Machine-learning estimates for real and hypothetical materials (not first-principles results):

ML-r2SCAN+U gives Cd1 Mn2 O8 P2 (R-3) a phonon cut-off frequency ν_max of 1167 1/cm.
ML-r2SCAN + spin-orbit coupling gives As1 P1 Se3 (Ima2) a spin splitting ΔE_VB of 24.60 meV.
ML-r²SCAN gives Ga2 In2 O5 S1 Zn1 (Pnma) a zero-point energy (ZPE) of 57.2 meV per atom.
ML-r2SCAN+rVV10 gives NaCa3Bi3Au2 (Ibam) a density of 7.77 g/cm3.
ML-r²SCAN gives the Al-Ga-Sn-Pt compound AlGa3SnPt9 (C222) a density of electronic states at ε_F of 0.267 per eV per atom.
ML-r²SCAN gives Co6 Ge5 K5 Mn2 Ru2 (R-3m) a maximum local magnetic moment of 3.85 μB.
ML-r2SCAN+U predicts that the calcium magnesium zinc oxide CaMg7Zn24O32 (P1) has a B of 135 GPa.
ML-GW (G0W0 from r2SCAN) predicts that the aluminum indium gallium nitride AlIn3Ga4N8 (P6122) has a bandgap calculated with spin–orbit coupling (SOC) of 2.04 eV.